{"compound": "orthorhombic CuInGa2", "space_group": "No. 63", "method": "ML-r2SCAN meta-GGA", "E_f [eV atom⁻¹]": 0.04}
{"compound": "AuPb2 on top of CdSe (000-1)", "method": "ML-r2SCAN meta-GGA", "specific interfacial energy [J/m²]": 0.26}
{"compound": "85.1SiO2–14.9Ta2O5 glass (mol%)", "method": "ML-HSE06 hybrid DFT", "remark": "a learned potential made the glass", "estimated bandgap with tail states [eV]": 5.39}
{"compound": "Zn (0001)/Zr-terminated orthorhombic perovskite-structured SrZrO3 (010) stack", "method": "ML-r²SCAN+rVV10", "remark": "this method failed a lab check", "ideal work of separation (W_sep) [J/m²]": 0.78}
{"compound": "orthorhombic ZnRhAu2", "space_group": "No. 43", "method": "ML-r2SCAN meta-GGA", "average linear thermal expansion coefficient at 300 K [10⁻⁶/K]": 13.8}
{"compound": "orthorhombic zirconium oxynitrate", "space_group": "No. 33", "method": "ML-r²SCANh", "high-frequency dielectric constant ε∞": 2.61}
{"compound": "V in Pt at 400 K", "method": "ML-r2SCAN meta-GGA", "intergranular segregation free energy [eV]": -0.02}
{"compound": "monoclinic Cd2Mn3S8", "space_group": "No. 15", "method": "ML-r²SCAN+U and HSE06", "ε(0)": 15.8}
{"compound": "tetragonal silver selenate", "space_group": "No. 121", "method": "ML-r2SCAN meta-GGA", "bulk modulus K [GPa]": 44.5}
{"compound": "SnSe (010) [Cmcm]/BaTiO3 (010) [Amm2] heterostructure", "method": "ML-r²SCAN+rVV10 with HSE06 band edges", "valence-band edge of SnSe above that of BaTiO3 [eV]": 3.14}
{"compound": "monoclinic K2Y2HfSe6", "space_group": "No. 12", "system": "(20-1) facet", "method": "ML-r²SCAN+rVV10", "ionization potential [eV]": 4.67}
{"compound": "rhombohedral boron carbide", "space_group": "No. 166", "system": "N on the C site (NC)", "method": "ML-r²SCAN with HSE06 band edges", "remark": "further charges may be stable", "(+/0) CTL above the VBM [eV]": 1.53}